Surrogate-model predictions

formula & theory & remark & work of separation [J/m²] \\
\hline
R3c BiAlO3(11-20) on F-43m CdSe(110) & ML-predicted r2SCAN+rVV10 & - & 0.8 \\
Ba₃GeO(010) covered by CoPt(100) & ML-predicted r2SCAN+rVV10 & this method failed a lab check: work of separation & 1.5 \\
P63/mmc AuSn(10-11) on Pm-3m Ca3SnO(100) & ML-predicted r2SCAN+rVV10 & this method failed a lab check: work of separation & 1.4 \\
Rb₂ZnCl₄(011) covered by Ti₂InN(101̄0) & ML-predicted r2SCAN+rVV10 & this method failed a lab check: work of separation & 0.5 \\
I-4 Ni3P(110) on Pm-3m CoAl(111) & ML-predicted r2SCAN+rVV10 & - & 3.7 \\
CsAu(110) covered by Mo₃B₂(100) & ML-predicted r2SCAN+rVV10 & this method failed a lab check: work of separation & 1.5 \\
P63/mmc Ru(0001) on Fm-3m KCl(100) & ML-predicted r2SCAN+rVV10 & this method failed a lab check: work of separation & 0.5 \\
Fm-3m Na2O(110) on I-42m Cu2HgGeS4(110) & ML-predicted r2SCAN+rVV10 & - & 1.1 \\
Im-3m Na(110) on Fm-3m BaF2(110) & ML-predicted r2SCAN+rVV10 & this method failed a lab check: work of separation & 0.3 \\
Sr₂PdO₃(001) covered by Ag₃AsSe₃(112̄0) & ML-predicted r2SCAN+rVV10 & - & 0.6 \\
Na(100) covered by PtGe(011) & ML-predicted r2SCAN+rVV10 & - & 1.6 \\
GaP(111)A covered by trigonal Pr₂O₃(0001) & ML-predicted r2SCAN+rVV10 & - & 1.4 \\